triclinic Hf10 O48 Ti7 Zr7 (space group P-1) by ML-r2SCAN+rVV10 => ΔEf -3.67 eV per atom